Ba6Si2AgBS12 in I4/mcm, no. 140
functional: ML-DFT-r2SCAN
electronic contribution to the dielectric constant from r2SCAN: 4.98

Al3Li3Si13Ge in R3m, no. 160, Li monovacancy, in the growth that favours it most
functional: ML-r2SCAN with HSE06 band edges
remark: further charges may be stable
defect formation energy with E_F halfway between the VBM and CBM: 0.32 eV

Ga2SmN3 in Imm2, (010) surface, from the bulk band edges
functional: ML-DFT-r2SCAN
remark: 4f levels left out
ionisation energy: 4.56 eV

Mn3W5Zr4 in R-3m, no. 166
functional: ML-DFT-r2SCAN
bulk modulus K: 167 GPa

Pa3Fe2Si in Fd-3m, no. 227, neutral Si monovacancy, Si-rich
functional: ML-DFT-r2SCAN
E_f: 2.83 eV

Tb2Mn4Fe6Rh3 in Cmmm, (010) surface
functional: ML-BEEF-vdW, on RPBE's structures
E_ads(O) from BEEF-vdW: -1.96 eV

Au(111) on KMgF3(110) (cubic perovskite structure)
functional: ML-r2SCAN+rVV10 with HSE06 band edges
electron barrier height: 4.29 eV

Co3Rb2O4 in Ibam, no. 72
functional: ML-DFT-HSE06
high-frequency dielectric constant: 3.56

HfFeNiAgO5 in Pmn21, no. 31
functional: ML-DFT-r2SCAN
bulk modulus K: 155 GPa

Si0.8Mg0.09Al0.06Ti0.05O1.742N0.092 glass
functional: ML-DFT-r2SCAN
remark: a learned potential made the glass
predicted band gap (tail states included): 2.93 eV

NbTlB2O6 in Pna21, no. 33, B self-interstitial, in the growth that favours it most
functional: ML-r2SCAN with HSE06 band edges
remark: further charges may be stable
defect formation energy with E_F halfway between the VBM and CBM: 0.63 eV

AlInAg2Te4 in I-4, no. 82, Sb replacing Te
functional: ML-DFT-HSE06
remark: further charges may be stable
(+1/0) level relative to the valence band maximum: 0.01 eV

ML GeSe supported on TiSe2
functional: ML-r2SCAN+rVV10 with HSE06 band edges
remark: this method failed a lab check
electron barrier height: 1.80 eV

amorphous In11S64Se25
functional: ML-DFT-r2SCAN
remark: a learned potential made the glass
low-frequency dielectric constant: 8.3

Ia-3 Gd2O3 (110)/R-3c Al2O3 (01-12) heterojunction
functional: ML-r2SCAN+rVV10 with HSE06 band edges
remark: 4f levels left out
valence band offset of the film with respect to the substrate: 0.47 eV

GaRu5Cd2 in P4/mmm, (112) surface
functional: ML-DFT-r2SCAN
r2SCAN-calculated nitrogen adsorption energy ΔE_N: -0.93 eV